Machine-learning estimates, not calculations

## Pm-3m NbRh3(110) on C2/c NdB3O6(10-1)
ML-r2SCAN+rVV10 results
remark: this method failed a lab check: work of separation
work of separation: 1.34 J/m2

## Pnnm CuSe2(010) on R-3m As(0001)
ML-r2SCAN+rVV10 results
work of separation: 0.32 J/m2

## film of fcc Au(111) on B2 TiRe(100)
ML-r2SCAN+rVV10 results
work of separation: 3.88 J/m2

## film of tetragonal Sr2Nb5O9(001) on cubic GaAs(110)
ML-r2SCAN+rVV10 results
remark: this method failed a lab check: work of separation
work of separation: 0.91 J/m2

## film of hexagonal TiB2(0001) on tetragonal BaS3(100)
ML-r2SCAN+rVV10 results
remark: this method failed a lab check: work of separation
work of separation: 4.49 J/m2

## film of orthorhombic Hf3AlN(021) on fcc Ag(110)
ML-r2SCAN+rVV10 results
work of separation: 2.68 J/m2

## film of tetragonal Ta2Si(101) on trigonal BaMg2Bi2(0001)
ML-r2SCAN+rVV10 results
remark: this method failed a lab check: work of separation
work of separation: 1.69 J/m2

## film of rutile RuO2(101) on trigonal Ag2BaS2(10-11)
ML-r2SCAN+rVV10 results
remark: this method failed a lab check: work of separation
work of separation: 0.74 J/m2

## film of orthorhombic Pd7Se4(010) on tetragonal CoPt(001)
ML-r2SCAN+rVV10 results
work of separation: 3.26 J/m2

## I4/mcm W5Si3(101) on P4/mmm FePd(101)
ML-r2SCAN+rVV10 results
work of separation: 3.91 J/m2

## film of hexagonal Hf(0001) on CsCl-type ThTe(110)
ML-r2SCAN+rVV10 results
work of separation: 2.47 J/m2

## film of fcc Au(110) on orthorhombic TiSi(110)
ML-r2SCAN+rVV10 results
work of separation: 2.81 J/m2

## film of β-Ta2N(10-10) on hexagonal HfB2(0001)
ML-r2SCAN+rVV10 results
work of separation: 4.7 J/m2

## Zn(0001) on TiO2-ended BaTiO3(001) (cubic perovskite structure)
ML-r2SCAN+rVV10 results
remark: this method failed a lab check: a work of adhesion's change between two substrates
work of separation: 0.81 J/m2

## film of β-Mo2N(001) on B2 TiTc(110)
ML-r2SCAN+rVV10 results
work of separation: 4.28 J/m2

## Be(0001) bonded to LaGaO3(100)
ML-r2SCAN+rVV10 results
remark: this method failed a lab check: a work of adhesion's change between two substrates
work of separation: 1.36 J/m2

## film of cubic YSe(100) on tetragonal Mo3B2(201)
ML-r2SCAN+rVV10 results
work of separation: 1.99 J/m2

## P42/mnm MgF2(110) on I-42d AgGaSe2(101)
ML-r2SCAN+rVV10 results
work of separation: 0.48 J/m2

## film of orthorhombic YSi(010) on tetragonal CuInS2(103)
ML-r2SCAN+rVV10 results
remark: this method failed a lab check: work of separation
work of separation: 2.06 J/m2

## film of hexagonal Pd2Ge(10-10) on cubic HfN(100)
ML-r2SCAN+rVV10 results
work of separation: 2.71 J/m2

## film of cubic LaRu2(110) on rhombohedral RbSmO2(10-14)
ML-r2SCAN+rVV10 results
remark: this method failed a lab check: work of separation
work of separation: 1.39 J/m2

## Im-3m Ta(111) on I41md TaP(001)
ML-r2SCAN+rVV10 results
work of separation: 4.98 J/m2

## film of hexagonal Hf(10-11) on L10 NbIr(100)
ML-r2SCAN+rVV10 results
work of separation: 5.8 J/m2

## film of tetragonal Ir3Si(001) on orthorhombic LiC(011)
ML-r2SCAN+rVV10 results
remark: this method failed a lab check: work of separation
work of separation: 2.59 J/m2